Surrogate-model predictions

## film of tetragonal SnO(001) on tetragonal AcOBr(001)
ML-r2SCAN+rVV10 results
W_sep: 0.16 J/m²

## film of trigonal La2O2S(0001) on rhombohedral RbIO3(11-20)
ML-r2SCAN+rVV10 results
W_sep: 0.82 J/m²

## P63/mmc Ho(0001) on P6/mmm NbB2(0001)
ML-r2SCAN+rVV10 results
W_sep: 4.48 J/m²

## film of tetragonal Hf2Si(001) on bcc V(100)
ML-r2SCAN+rVV10 results
W_sep: 4.79 J/m²